ML-DFT (r2SCAN) predicts that the (0001) surface of HfMn2GaSb2 (space group P63/mmc) has a H2O adsorption energy (r2SCAN) of -0.66 eV.